Machine-learning estimates, not calculations

{"formula": "P63/mmc NbSe2(0001) on I4/mmm Y2BiO2(101)", "xc": "ML-r2SCAN+rVV10", "work of separation [J/m²]": 1.15}
{"formula": "P63/mmc Ti2GaN(10-10) on R-3m Bi(0001)", "xc": "ML-r2SCAN+rVV10", "work of separation [J/m²]": 1.04}
{"formula": "P-421c Pd4S(100) on R-3c LaCuO3(10-14)", "xc": "ML-r2SCAN+rVV10", "work of separation [J/m²]": 1.99}
{"formula": "Fm-3m Li2Te(110) on Pn-3m SiC2N4(110)", "xc": "ML-r2SCAN+rVV10", "work of separation [J/m²]": 0.74}
{"formula": "I4/mcm Fe2B(001) on Pm-3m TmIn3(100)", "xc": "ML-r2SCAN+rVV10", "work of separation [J/m²]": 3.05}
{"formula": "Fd-3m Fe3O4(100) on Fm-3m Fe3Al(100)", "xc": "ML-r2SCAN+rVV10", "work of separation [J/m²]": 3.45}
{"formula": "CuZn(110) bonded to TiC(001)", "xc": "ML-r2SCAN+rVV10", "remark": "this method has passed no lab check, and failed one on pairs that react", "work of separation [J/m²]": 2.26}
{"formula": "Pm-3n V3Sb(110) on P-6m2 WC(11-20)", "xc": "ML-r2SCAN+rVV10", "work of separation [J/m²]": 6.07}
{"formula": "Pm-3m TmIn3(110) on Pnma GdScO3(001)", "xc": "ML-r2SCAN+rVV10", "remark": "this method failed a lab check: work of separation", "work of separation [J/m²]": 1.55}
{"formula": "Fm-3m Rh(111) on P-421m BaTe3(100)", "xc": "ML-r2SCAN+rVV10", "remark": "this method failed a lab check: work of separation", "work of separation [J/m²]": 2.12}
{"formula": "Pt3Sn(111) on YVO4(100) (zircon structure)", "xc": "ML-r2SCAN+rVV10", "remark": "this method failed a lab check: a work of adhesion's change between two substrates", "work of separation [J/m²]": 0.63}
{"formula": "Pnma NiGe(011) on P63/mmc Pt2B(0001)", "xc": "ML-r2SCAN+rVV10", "work of separation [J/m²]": 2.94}
{"formula": "P-6m2 WN(10-10) on Pnma PtSi(011)", "xc": "ML-r2SCAN+rVV10", "work of separation [J/m²]": 1.34}
{"formula": "I-4 Ni3P(110) on Cmc21 Cs2S3(110)", "xc": "ML-r2SCAN+rVV10", "remark": "this method failed a lab check: work of separation", "work of separation [J/m²]": 0.65}
{"formula": "In(101) bonded to ZnF2(110)", "xc": "ML-r2SCAN+rVV10", "remark": "this method failed a lab check: a work of adhesion's change between two substrates", "work of separation [J/m²]": 0.52}
{"formula": "Fm-3m ZrC(100) on P6/mmm NbAu2(10-11)", "xc": "ML-r2SCAN+rVV10", "work of separation [J/m²]": 2.56}
{"formula": "Pm-3m MgPd(111) on Pmmn Cu3Al(100)", "xc": "ML-r2SCAN+rVV10", "work of separation [J/m²]": 2.81}
{"formula": "Pm-3m ThRh3(110) on F-43m LiZnP(110)", "xc": "ML-r2SCAN+rVV10", "remark": "this method failed a lab check: work of separation", "work of separation [J/m²]": 3.17}
{"formula": "Fm-3m Co(100) on R-3m YOF(0001)", "xc": "ML-r2SCAN+rVV10", "remark": "this method failed a lab check: work of separation", "work of separation [J/m²]": 0.43}
{"formula": "P4/nmm PaAs2(001) on I4/mmm NbPd3(001)", "xc": "ML-r2SCAN+rVV10", "work of separation [J/m²]": 3.42}
{"formula": "I-4 Zr3Te(100) on Cc Cu2SnS3(010)", "xc": "ML-r2SCAN+rVV10", "remark": "this method failed a lab check: work of separation", "work of separation [J/m²]": 2.78}
{"formula": "P4/mbm V3B2(201) on Pm-3m YbPd(110)", "xc": "ML-r2SCAN+rVV10", "work of separation [J/m²]": 2.96}
{"formula": "P63/mmc Ti2InN(0001) on P-62m Pd2Si(0001)", "xc": "ML-r2SCAN+rVV10", "work of separation [J/m²]": 4.23}
{"formula": "Fd-3m LuRh2(111) on Pna21 ZnSiN2(100)", "xc": "ML-r2SCAN+rVV10", "remark": "this method failed a lab check: work of separation", "work of separation [J/m²]": 2.79}
{"formula": "P63/mmc Nb2GaC(0001) on P-3m1 Nd2O2S(0001)", "xc": "ML-r2SCAN+rVV10", "remark": "this method failed a lab check: work of separation", "work of separation [J/m²]": 2.05}
{"formula": "P63/mmc K3Sb(0001) on Pmmm KAuO2(001)", "xc": "ML-r2SCAN+rVV10", "work of separation [J/m²]": 0.61}
{"formula": "P6/mmm ZrB2(0001) on I4/mcm Hf2Si(211)", "xc": "ML-r2SCAN+rVV10", "work of separation [J/m²]": 5.02}
{"formula": "P63/mmc RhTe(10-10) on P-62m Pt2Ge(10-11)", "xc": "ML-r2SCAN+rVV10", "work of separation [J/m²]": 1.57}
{"formula": "Pm-3m Cu3Au(110) on Pm-3m VRh3(111)", "xc": "ML-r2SCAN+rVV10", "work of separation [J/m²]": 3.47}
{"formula": "Fm-3m LaMg3(110) on Fm-3m Ac(111)", "xc": "ML-r2SCAN+rVV10", "work of separation [J/m²]": 1.49}
{"formula": "P63/mmc CrSb(10-10) on Fm-3m Al(110)", "xc": "ML-r2SCAN+rVV10", "work of separation [J/m²]": 1.68}
{"formula": "Pm-3m FeCo(110) on Im-3m Nb(110)", "xc": "ML-r2SCAN+rVV10", "work of separation [J/m²]": 4.94}